# Estimates from a network trained on simulations for known or invented materials (not simulated directly)

Ba₃Cu₂Ga₃ [No. 12]
functional: ML-r²SCAN
max. plasma freq.: 3.8 eV

CrNi₉Zn₂ [No. 123]
functional: ML-r²SCAN
max. plasma freq.: 3.6 eV

Mn₃V₄Si₄ [No. 139]
functional: ML-r²SCAN
max. plasma freq.: 2.5 eV

LaCdGe2 [I41/amd]
functional: ML-r²SCAN
max. plasma freq.: 3.8 eV